Parameter used for ZrFeW — ML-estimated compressional wave velocity: 4891 m/s